crystal & space group & theory & longitudinal acoustic velocity [km/s] \\
\hline
PtAg7 & Fm-3m & ML-DFT (r2SCAN) & 3.83 \\
ScMo4B6 & C2/m & ML-DFT (r2SCAN) & 8.66 \\
diyttrium dioxide sulfide & P-3m1 & ML-DFT (r2SCAN) & 6.76 \\
Sc5Si3N & P63/mcm & ML-DFT (r2SCAN) & 7.90 \\
ORhAl2 & P4/mmm & ML-DFT (r2SCAN) & 6.92 \\
Si3H6KInO5 & P21/c & ML-r2SCAN+rVV10 & 4.02 \\
GdRhPdNi & Pmmm & ML-DFT (r2SCAN) & 4.46 \\
MnNiSb2 & P-3m1 & ML-DFT (r2SCAN) & 4.24 \\
La4Ir2Sn & Cmcm & ML-DFT (r2SCAN) & 3.14 \\
La2GaO2Cl & R-3m & ML-r2SCAN+rVV10 & 4.30 \\
NaHSeO3 & P212121 & ML-DFT (r2SCAN) & 3.78 \\
HfAl2Pt & I-4m2 & ML-DFT (r2SCAN) & 4.87 \\
Be2Cd2TeSe3 & C2 & ML-r2SCAN+rVV10 & 4.26 \\
KPt2O6 & P-31m & ML-DFT (r2SCAN) & 3.82 \\
YRh5P2 & Immm & ML-DFT (r2SCAN) & 5.72 \\
ZnFeAg9Rh & P2/m & ML-DFT (r2SCAN) & 3.94 \\
Cu2ZnO4 & Fd-3m & ML-r2SCAN+U & 6.85 \\
Si4B4O7N4H2 & I-4 & ML-DFT (r2SCAN) & 8.10 \\
CdAl2Te3Se & P1 & ML-r2SCAN+rVV10 & 3.53 \\
ScVIrRh & F-43m & ML-DFT (r2SCAN) & 4.87 \\
C2H5Li2NO6S & Pna21 & ML-r2SCAN+rVV10 & 5.23 \\
LuGe6Bi3Pd2Pt12 & R3 & ML-DFT (r2SCAN) & 3.59 \\
Zn3Fe3CuBi2F24 & P-1 & ML-r2SCAN+U & 3.89 \\
MgPt5Al2 & I4/mmm & ML-DFT (r2SCAN) & 4.62 \\